Neural-network predictions (not first-principles results):

[ML-r²SCAN+U+rVV10 shifted to the HSE06 gap] trigonal NbNa3Cl6 (No. 163): coefficient of direct absorption for 589 nm light = 0 per μm